# Estimates from a network trained on simulations for real and hypothetical materials (not simulated directly)

We ran ML-r2SCAN+U shifted to the HSE06 gap on Cr9FeGa3O19 (P63mc, #186) and found that its refractive index at 589 nm is 2.18.